ML estimates for real and hypothetical materials.

At the ML-r2SCAN+U level, the (02-21) surface plane of NiSc2SbO6 (R3) (from the bulk band edges) shows an IP of 4.8 eV.